ML-r²SCAN+rVV10 gives MgZn5Ga3Sb3N12 in P-42c, No. 112 an estimated band gap of 1.0 eV.

ML-r²SCAN with HSE06's shift predicts that amorphous Ge38As31Te31 (remark: a learned potential made the glass; this method failed a lab check) has an estimated Tauc gap of 0.4 eV.

ML-r2SCAN gives a dilute solid solution of zinc in face-centered tetragonal In a heat of solution from its element of 0.4 eV.

ML-HSE06 gives a SrP4(100) slab in P21/c, No. 14 (from the bulk band edges) an ionization energy of 3.2 eV.